an ML model of the study of adsorption in HSE06 (starting from r²SCAN's structures) gives CaRh₄Sb₂(101) (space group P4₂/mnm) an adsorption energy E_ads of O at the HSE06 level of 0.06 eV. ML-r2SCAN gives Rh9GaAs2 (space group P4/mmm) a plasma energy of 3.97 eV. ML-DD-RSH-CAM predicts that substitutional Zr on the Y site in B₂In₃Se₆Y (space group C2/m) (remark: further charges may be stable) has a (+/0) charge transition level above the VBM of 0.78 eV. ML-r²SCAN+rVV10 with HSE06 band edges gives substitutional Nb on the Th site in thorium nitride iodide (ThNI) (space group P4/nmm) (remark: further charges may be stable) a (+/0) charge transition level above the VBM of 1.75 eV. ML-r2SCAN gives C20H20S4Sn (space group I-4) an ε(0) of 4.07. ML-r2SCAN predicts that Ni₃S₄Si₂ (space group R3m) has a bulk resistivity at room temperature of 38.4 uOhm cm. ML-r²SCAN+rVV10 gives Ir(001) in contact with Si-terminated A15-structured Mo₃Si(110) (remark: this method failed a lab check) a work of separation W_sep of 5.17 J/m2. ML-r2SCAN predicts that AgCuZn (space group Imm2) has a modulus of elasticity in shear of 32.8 GPa. ML-r2SCAN predicts that BiLuNiPt₂Sn₂Zr₂ (space group C222₁) has an E_form of -0.93 eV atom⁻¹. ML-r2SCAN gives the interface between ScNi₂Ga and Si(110) a specific interface energy γ_i of -0.07 J/m2. ML-r2SCAN gives the Rh host with Sb solute at T = 400 K a grain boundary segregation free energy of -0.72 eV. ML-r²SCAN+rVV10 gives AsK₃Se₁₁Ta₂ (space group Cc) an electron band mass of 1.57 m_0.